| Crystal | Theory | Remark | n-SBH [eV] |
|---|---|---|---|
| Hf5Ge3 on GaAs(001) | ML-r2SCAN with HSE06 band edges | this method failed a lab check | 0.6 |